Machine-learning estimates:

amorphous Si66Mo21Al13 oxide by ML-r²SCAN (remark: a learned potential made the glass) -> predicted band gap including tail states 3.17 eV